1. Ru₈Sn intermetallic in I4/mmm: ML-GGA-PBEsol ρ(300 K) 31.5 micro-ohm cm
2. amorphous SiO₂/HfO₂ interface modified by an oxide layer of 50 at.% Mo and 50 at.% Na on a cation basis: ML-r2SCAN meta-GGA (remark: a learned potential made the glass; this method failed a lab check; the HfO2 is largely crystalline) Vth shift -1.093 V